Estimates for ideal, clean interfaces

crystal	method	remark	work of separation [J/m²]
Mg(0001) on a ScPO4(100) substrate	ML-predicted r²SCAN+rVV10	this method failed a lab check: a work of adhesion's change between two substrates	0.63